Properties predicted by machine learning for materials that may not exist (not first-principles results).

Within ML-r2SCAN, tetragonal Rb2BaAu4 (I-42d) is found to have an electronic part of the relative permittivity (εel) of 7.83.
monoclinic Mg7V2Fe6O21 (P2_1/m) was studied in ML-r2SCAN+U and HSE06, where its electronic part of the relative permittivity (εel) equals 4.23.
Within ML-HSE06, monoclinic In2TiF8 (C2/m) is found to have an electronic part of the relative permittivity (εel) of 2.91.
Within ML-r2SCANh, Ti2SnO6 (P-31m) is found to have an electronic part of the relative permittivity (εel) of 5.27.
triclinic Si7H14C7N2O4F2 (P-1) was studied in ML-r2SCAN, where its r2SCAN high-frequency relative permittivity equals 2.55.
CaGa2As2O7 (R32) was studied in ML-HSE06, where its electronic part of the relative permittivity (εel) equals 3.01.
monoclinic CsNbO3 (P2_1/c) was studied in ML-r2SCAN+U and HSE06, where its electronic part of the relative permittivity (εel) equals 3.31.
K2BaCl4 (I4/mmm) was studied in ML-HSE06, where its electronic part of the relative permittivity (εel) equals 2.36.
orthorhombic Ca2ZnTiO5 (Pnma) was studied in ML-r2SCAN, where its r2SCAN high-frequency relative permittivity equals 4.36.
Within ML-r2SCAN and r2SCAN+rVV10, SrGe3Se4 (Pm) is found to have an electronic part of the relative permittivity (εel) of 12.4.
Within ML-r2SCAN+U and HSE06, orthorhombic Ba6Lu3Ni2Ge2W3O24 (Cmc2_1) is found to have an electronic part of the relative permittivity (εel) of 4.32.
NaCdTe (P63/mmc) was studied in ML-HSE06, where its electronic part of the relative permittivity (εel) equals 7.30.
Within ML-r2SCAN, rhombohedral NaPaP2 (R-3m) is found to have a r2SCAN high-frequency relative permittivity of 10.4.
orthorhombic BaSrLa4Ni2O10 (Pnc2) was studied in ML-HSE06, where its electronic part of the relative permittivity (εel) equals 4.29.
tetragonal V2HgGeTe4 (I-4) was studied in ML-r2SCAN, where its r2SCAN high-frequency relative permittivity equals 18.0.
Er4Zr3SnO14 (R-3m) was studied in ML-r2SCAN, where its r2SCAN high-frequency relative permittivity equals 4.27.